formula & method & remark & Schottky barrier Φn [eV] \\
\hline
tetragonal NbAs(001) contact on orthorhombic LaYO3(100) & ML-r2SCAN+rVV10 with HSE06 band edges & this method failed a lab check & 2.1 \\
cubic TiN(100) contact on tetragonal CuAlSe2(101) & ML-r2SCAN+rVV10 with HSE06 band edges & this method failed a lab check & 0.9 \\